Neural-network predictions for real and hypothetical materials:

When the osmium nickel antimonide Os4Ni15Sb (P4/mmm, #123) is calculated with ML-r²SCAN, the largest site-resolved magnetic moment is 1.05 μB. When Tb2FeSbO7 (Imm2) is calculated with ML-r2SCAN+U (remark: 4f moments left out), the largest site-resolved magnetic moment is 4.0 μB. When Ni3Fe6TeO15 (R3, #146) is calculated with ML-r2SCAN+U, the largest site-resolved magnetic moment is 4.0 μB. When V4SiTe4Se4 (F-43m, #216) is calculated with ML-r²SCAN, the largest site-resolved magnetic moment is 1.70 μB.